Machine-learning estimates, not calculations

estimated HSE06 predicts that Al on Mg's site next to C on Mg's site in periclase (MgO) has a binding energy of the complex formed via Al_Mg(+1) + C_Mg(0) → Al_Mg–C_Mg(+1) of 0.48 eV.
ML-predicted HSE06 predicts that a Ga atom occupying a Si site paired with a N_i interstitial in 4H-SiC (P63mc) has a stabilization energy of the pair in Ga_Si(-1) + N_i(+1) → Ga_Si–N_i(0) of 0.85 eV.
estimated HSE06 predicts that the nearest-neighbour configuration of one B atom in place of a host Ga atom and the O interstitial in beta-Ga2O3 (C2/m) has a E_B (neutral) of 0.78 eV.
estimated HSE06 gives substitutional B on the Be site as a nearest neighbour of an interstitial Fe atom in wurtzite BeO a binding energy (positive if they attract) (B_Be(+1) + Fe_i(+2) → B_Be–Fe_i(+3)) of -1.07 eV.
estimated HSE06 gives La replacing a Si atom beside B at a Si site in beta-Si3N4 (P63/m) a neutral binding energy of 1.6 eV.
estimated HSE06 gives a nearest-neighbor pair of Be substituting for In and an As_O substitution in bixbyite In2O3 (Ia-3) a binding energy (positive if they attract) (As_O(+5) + Be_In(0) → As_O–Be_In(+5)) of 3.3 eV.
ML-estimated HSE06 gives the P_Ti-Mn_i complex in anatase TiO2 a binding energy for P_Ti(+1) + Mn_i(+4) → P_Ti–Mn_i(+5) of 0.42 eV.
ML-predicted HSE06 predicts that the nearest-neighbour configuration of Mn occupying one Al site and a single F atom replacing O in α-Al2O3 has a pair binding energy (F_O(+1) + Mn_Al(-1) → F_O–Mn_Al(0)) of 0.81 eV.
ML-predicted HSE06 predicts that Ag on Zn's site next to a vacancy of O in wurtzite ZnO has a binding energy (positive if they attract) (between neutral defects) of 1.59 eV.
ML-HSE06 predicts that a nearest-neighbor pair of interstitial K and Sn substituting for Si in α-quartz SiO2 has a charge-conserving binding energy for Sn_Si(0) + K_i(-1) → Sn_Si–K_i(-1) of 3.42 eV.
estimated HSE06 predicts that the N_Ge substitutional defect in the first coordination shell of a single Mn interstitial in germanium has a binding energy, neutral complex from neutral partners of 2.06 eV.
ML-HSE06 predicts that a nearest-neighbor pair of an extra, interstitial hydrogen atom and fluorine substituting for carbon in diamond has a complex binding energy for total charge -2 of 3.19 eV.
ML-estimated HSE gives the complex formed by a vanadium interstitial defect and a La-on-Ge substitution in tetragonal germanium dioxide a binding energy E<sub>b</sub> (energy cost of separating the pair) for La<sub>Ge</sub><sup>-1</sup> + vanadium<sub>i</sub><sup>+2</sup> → (La<sub>Ge</sub>–vanadium<sub>i</sub>)<sup>+1</sup> of 1.19 eV.
ML-predicted HSE06 gives Al on Sc's site next to Be on Sc's site in bixbyite Sc2O3 a binding energy for all-neutral constituents of 0.36 eV.
ML-HSE06 predicts that N on O's site next to interstitial Cr in InGaZnO4 (P2/m) (an ordered alloy) has a reaction energy gain for N_O(-1) + Cr_i(+1) → N_O–Cr_i(0) of 0.86 eV.
ML-HSE06 gives a complex of a Zr atom occupying a B site and a B atom at an interstitial site in zinc-blende BAs a binding energy with the Fermi level at mid-gap of 0.71 eV.
ML-HSE06 gives the S_O-N_i pair in monoclinic ZrO2 (P21/c) a neutral-state association energy of 0.51 eV.
ML-HSE06 predicts that a N atom occupying an O site paired with a Si atom occupying a Sn site in cassiterite (SnO2) has a complex binding energy, N_O(+3) + Si_Sn(0) → N_O–Si_Sn(+3) of 1.78 eV.
ML-estimated HSE06 gives Ag substituting for Si next to a F atom at an interstitial site in diamond cubic Si (Fd-3m) an energy lowering upon pairing, Ag_Si(-1) + F_i(+1) → Ag_Si–F_i(0) of 1.11 eV.
ML-HSE06 gives one Ta atom in place of a host Zn atom and Sc on the Zn sublattice side by side in sphalerite ZnTe a pair binding energy (Sc_Zn(+1) + Ta_Zn(0) → Sc_Zn–Ta_Zn(+1)) of 0.16 eV.
surrogate HSE06 predicts that the Be_i-Cu_i pair in c-BN has a binding energy for all-neutral constituents of 1.63 eV.
ML-HSE06 gives Fe on In's site next to N on P's site in zinc-blende InP (F-43m) an association energy for Fe_In(0) + N_P(0) → Fe_In–N_P(0) of 0.07 eV.
surrogate HSE06 predicts that As on Si's site next to N on Ge's site in SiGe, ordered as zinc blende (the real alloy is random) has a complex binding energy with E_F at mid-gap of 1.04 eV.
ML-predicted HSE06 predicts that a Co interstitial beside Ti at a Hf site in Hf0.5Zr0.5O2 in hafnia's polar orthorhombic form, with Hf and Zr in alternate (001) planes has a binding energy (positive if they attract) (Ti_Hf(0) + Co_i(+4) → Ti_Hf–Co_i(+4)) of 0.55 eV.
estimated HSE06 gives the Hf_Sr-Li_i complex in tetragonal SrTiO3 a Fermi-level-dependent binding energy at the conduction band's bottom of 0.1 eV.
ML-HSE06 gives B on Ga's site next to La on Ga's site in alpha-GaN a binding energy at E_F = the valence band's top of 0.86 eV.
ML-HSE06 gives Sc on the Ga site paired with Te in place of one As atom in zinc-blende GaAs a binding energy of the pair in charge state +1 of 0.09 eV.
estimated HSE06 predicts that the I_Sb-Co_i pair in zinc-blende GaSb has a binding energy (positive if they attract) (I_Sb(+2) + Co_i(+1) → I_Sb–Co_i(+3)) of -0.45 eV.
ML-HSE06 predicts that Fe on Ce's site next to Sr on Ce's site in ceria (CeO2) (Fm-3m) has a complex binding energy for total charge -3 of 0.08 eV.